compound & method & Schottky barrier to the conduction band [eV] \\
\hline
CuPd(110) on KMgF3(110) (cubic perovskite structure) & ML-r2SCAN+rVV10 with HSE06 band edges & 3.88 \\
interface between Ir(111) and BaSO$_{4}$(001) & ML-r2SCAN+rVV10 with HSE06 band edges & 4.75 \\
interface between Ce(001) and diamond-type C(110) & ML-r2SCAN+rVV10 with HSE06 band edges & 4.11 \\
Nb(110) on C(111) (diamond structure) & ML-r2SCAN+rVV10 with HSE06 band edges & 4.03 \\
interface between Hf(0001) and BaWO$_{4}$(001) & ML-r2SCAN+rVV10 with HSE06 band edges & 1.36 \\
interface between Cu$_{3}$Au(111) and corundum-type Al$_{2}$O$_{3}$(0001) & ML-r2SCAN+rVV10 with HSE06 band edges & 5.33 \\
Rh(111) on MgSiN2(100) (β-NaFeO2 structure) & ML-r2SCAN+rVV10 with HSE06 band edges & 3.46 \\
CuZn(110) on Ta2O5(110) (B-type pentoxide structure) & ML-r2SCAN+rVV10 with HSE06 band edges & 1.68 \\